Estimates for ideal, clean interfaces

Task: estimate the ML-predicted r2SCAN+rVV10 result for Pt$_{2}$B (0001) deposited on InSe (0001) (P6$_{3}$/mmc) (remark: this method failed a lab check: work of separation).
Answer: work of separation 1.04 J/m²

Q: What does ML-predicted r2SCAN+rVV10 give for the Re (0001)/YB-ended YB$_{2}$ (11−21) interface (remark: this method has passed no lab check, and failed one on pairs that react)?
A: The work of separation is 4.28 J/m².

Task: estimate the ML-predicted r2SCAN+rVV10 result for Fm-3m ThN(110) on I-4 Cu2ZnSnS4(100) (remark: this method failed a lab check: work of separation).
Answer: work of separation 2.07 J/m²

Task: estimate the ML-predicted r2SCAN+rVV10 result for Re (10-10) deposited on Hf$_{2}$Si (001).
Answer: work of separation 5.11 J/m²

Task: estimate the ML-predicted r2SCAN+rVV10 result for BaPd (010) deposited on CuAu (110).
Answer: work of separation 1.57 J/m²

Task: estimate the ML-predicted r2SCAN+rVV10 result for P-3m1 PtTe2(0001) on Fm-3m Pt(111).
Answer: work of separation 2.03 J/m²

Task: estimate the ML-predicted r2SCAN+rVV10 result for PbI$_{2}$ (0001) deposited on La$_{2}$GeI$_{2}$ (0001).
Answer: work of separation 0.19 J/m²

Q: What does ML-predicted r2SCAN+rVV10 give for the Cu (001)/VC (110) interface (remark: this method has passed no lab check, and failed one on pairs that react)?
A: The work of separation is 3.77 J/m².

Q: What does ML-predicted r2SCAN+rVV10 give for LaGa$_{2}$ (10-11) deposited on AgScO$_{2}$ (01-12) (remark: this method failed a lab check: work of separation)?
A: The work of separation is 1.35 J/m².

Q: What does ML-predicted r2SCAN+rVV10 give for the CuPd (110)/LaGaO$_{3}$ (010) interface (remark: this method failed a lab check: a work of adhesion's change between two substrates)?
A: The work of separation is 1.88 J/m².

Task: estimate the ML-predicted r2SCAN+rVV10 result for Pm-3m ThRh3(100) on Fm-3m KF(100) (remark: this method failed a lab check: work of separation).
Answer: work of separation 0.46 J/m²

Q: What does ML-predicted r2SCAN+rVV10 give for cubic CuI (110) deposited on HgI$_{2}$ (001)?
A: The work of separation is 0.15 J/m².

Task: estimate the ML-predicted r2SCAN+rVV10 result for NbAs (101) deposited on TaP (103).
Answer: work of separation 2.12 J/m²

Task: estimate the ML-predicted r2SCAN+rVV10 result for TmIn$_{3}$ (111) deposited on Ag$_{2}$MoO$_{4}$ (111) (remark: this method failed a lab check: work of separation).
Answer: work of separation 2.25 J/m²

Q: What does ML-predicted r2SCAN+rVV10 give for AuSn$_{4}$ (001) deposited on CdGeAs$_{2}$ (101) (remark: this method failed a lab check: work of separation)?
A: The work of separation is 0.66 J/m².

Q: What does ML-predicted r2SCAN+rVV10 give for RhTe (10-10) deposited on Sc$_{5}$Si$_{3}$ (10-10)?
A: The work of separation is 2.49 J/m².

Q: What does ML-predicted r2SCAN+rVV10 give for Li (100) deposited on V$_{3}$Sb (100)?
A: The work of separation is 1.82 J/m².

Task: estimate the ML-predicted r2SCAN+rVV10 result for ZrC (100) deposited on ZnAl$_{2}$S$_{4}$ (100) (remark: this method failed a lab check: work of separation).
Answer: work of separation 0.61 J/m²

Q: What does ML-predicted r2SCAN+rVV10 give for LiGa (111) deposited on TiN (100)?
A: The work of separation is 1.17 J/m².

Q: What does ML-predicted r2SCAN+rVV10 give for Ni$_{3}$N (11-21) deposited on hexagonal NbN (10-10)?
A: The work of separation is 2.54 J/m².

Task: estimate the ML-predicted r2SCAN+rVV10 result for Pm-3m TbMg(110) on I4/mmm Gd2BiO2(001).
Answer: work of separation 2.02 J/m²

Task: estimate the ML-predicted r2SCAN+rVV10 result for P4/mmm CuAu(110) on Cccm SrGa2Te4(010) (remark: this method failed a lab check: work of separation).
Answer: work of separation 0.79 J/m²

Q: What does ML-predicted r2SCAN+rVV10 give for Cu (110) deposited on Nb$_{6}$C$_{5}$ (110)?
A: The work of separation is 3.66 J/m².

Q: What does ML-predicted r2SCAN+rVV10 give for P63/mmc Mg(10-11) on P6/mmm CoSn(20-21)?
A: The work of separation is 1.91 J/m².